Estimated by a model fitted to DFT

ML-HSE06 run on wurtzite AlN in P63mc, As_N-C_N pair (remark: shallow levels aren't counted) finished: transition level for 0/-1 relative to the VBM = 2.32 eV
ML-predicted HSE06 run on alpha-SnO in P4/nmm, complex of substitutional Sc on the Sn sublattice and a Ta atom occupying a Sn site (remark: shallow levels aren't counted) finished: thermodynamic charge transition level (+2/0) from the valence band = 0.05 eV
ML-predicted HSE06 run on cubic InP in F-43m, Ga in place of one P atom beside a Be atom occupying an In site (remark: shallow levels aren't counted) finished: position of the -1/-2 level above the VBM = 1.29 eV
ML-predicted HSE06 run on alpha-Al2O3 in R-3c, complex of a Hf_Al substitution and Li at an Al site (remark: shallow levels aren't counted) finished: +1/0 level relative to the VBM = 0.86 eV
ML-HSE06 run on 2H-MoS2 in P63/mmc, Ti on the Mo site beside a Ge_Mo substitution (remark: shallow levels aren't counted) finished: E(-1/-2) − E_VBM = 0.53 eV
estimated HSE06 run on fluorite CeO2, Na_Ce-Si_Ce pair (remark: shallow levels aren't counted) finished: thermodynamic charge transition level (0/-1) from the valence band = 1.01 eV
estimated HSE06 run on polar orthorhombic HfO2, substitutional As on the O sublattice next to substitutional Si on the Hf sublattice (remark: shallow levels aren't counted) finished: transition level above valence band (+1/-1) = 2.73 eV
ML-HSE06 run on bulk hexagonal BN, single Si atom replacing N and a single Ag atom replacing B side by side (remark: shallow levels aren't counted) finished: ε(+3/+2) referenced to the valence band edge = 1.12 eV
surrogate HSE06 run on bixbyite In2O3, Be-on-In substitution immediately neighbouring La on the In sublattice (remark: shallow levels aren't counted) finished: transition level above valence band (+1/0) = 1.04 eV
ML-estimated HSE06 run on zinc-blende ZnS in F-43m, C on Zn's site next to interstitial vanadium (V, which isn't a vacancy) (remark: shallow levels aren't counted) finished: ε(+1/0) − Ev = 1.98 eV
surrogate HSE06 run on orthorhombic Si2N2O, complex of the Lu_Si substitutional defect and one Cl atom in place of a host N atom at nearest-neighbour separation (remark: shallow levels aren't counted) finished: (+1/-1) level measured from the valence band maximum = 4.4 eV
estimated HSE06 run on hafnon (HfSiO4), first-neighbour pair formed by substitutional Ag on the Si site and the Re-on-Hf substitution (remark: shallow levels aren't counted) finished: thermodynamic -3/-4 level above the valence band = 6.33 eV
ML-estimated HSE06 run on hexagonal La2O3, C on O's site next to a vacancy of O (remark: shallow levels aren't counted) finished: 0/-1 ionization level above the VBM = 4.23 eV
ML-predicted HSE06 run on wurtzite BeO in P63mc, nearest-neighbour configuration of substitutional Fe on the Be site and the K interstitial (remark: shallow levels aren't counted) finished: location of ε(0/-1) above the valence band edge = 7.2 eV
ML-HSE06 run on silicon, nearest-neighbour configuration of an interstitial C atom and the Cu-on-Si substitution (remark: shallow levels aren't counted) finished: ε(+1/0) referenced to the valence band edge = 0.21 eV
ML-predicted HSE06 run on rhombohedral perovskite LaAlO3, single N interstitial and the C-on-Al substitution on neighbouring sites (remark: shallow levels aren't counted) finished: energy of the +5/+4 transition above the valence band top = 0.11 eV
surrogate HSE06 run on α-quartz SiO2 in P3221, vacancy of Si next to interstitial Cu (remark: shallow levels aren't counted) finished: -1/-2 charge-state transition energy above the VBM = 5.02 eV
surrogate HSE06 run on ZrSiO4 in I41/amd, Fe_Zr-La_Si pair (remark: shallow levels aren't counted) finished: ε(0/-1) − E_V = 1.39 eV
estimated HSE06 run on hexagonal GaN, Cd on the Ga sublattice paired with the Ti_Ga substitutional defect at nearest-neighbour distance (remark: shallow levels aren't counted) finished: (+1/0) level measured from the valence band maximum = 0.06 eV
ML-estimated HSE06 run on tetragonal SrTiO3, Ge occupying one Sr site directly beside Fe substituting for Sr (remark: shallow levels aren't counted) finished: energy of the +2/0 transition above the valence band top = 2.28 eV
ML-predicted HSE06 run on In0.5Ga0.5As, with In and Ga in alternate (001) planes (the real alloy is mostly random), single Mg atom replacing In with Sr occupying one In site as its nearest neighbour (remark: shallow levels aren't counted) finished: location of ε(0/-1) above the valence band edge = 0.04 eV
ML-estimated HSE06 run on 4H-SiC, complex of substitutional P on the C sublattice and the Si vacancy (remark: shallow levels aren't counted) finished: -2/-3 charge-state transition energy above the VBM = 2.78 eV
ML-HSE06 run on quartz-type GeO2, substitutional Sc on the Ge site with a single C interstitial as its nearest neighbour (remark: shallow levels aren't counted) finished: transition level above valence band (0/-1) = 4.14 eV
estimated HSE06 run on InGaZnO4 in P2/m, As on In's site next to interstitial F, an ordered alloy (remark: shallow levels aren't counted) finished: transition level for +1/-1 relative to the VBM = 2.77 eV